Estimates, from a fitted model

yeah NbSc2 has an ML-estimated heat of formation of -0.04 eV/at.
yeah K4BPd2Br8Cl3 has an ML-estimated total thermal conductivity of 0.30 W/(m K)
yeah Rb8PbS6 (space group R-3) has an ML-estimated lattice constant c of 15.9 Å
yeah hexagonal Al0.94B0.06N (space group No. 186) has an ML-estimated lattice constant c of 6.3 Å